Estimated by a model fitted to DFT

At the estimated r2SCAN+rVV10 level, a hexagonal Zn(0001)/cubic NaCl(110) stack (remark: this method failed a lab check: work of separation) shows a W_sep of 0.4 J/m2. At the estimated r2SCAN+rVV10 level, a tetragonal Hf2Ge(112)/cubic PbF2(111) stack (remark: this method failed a lab check: work of separation) shows a W_sep of 1.86 J/m2.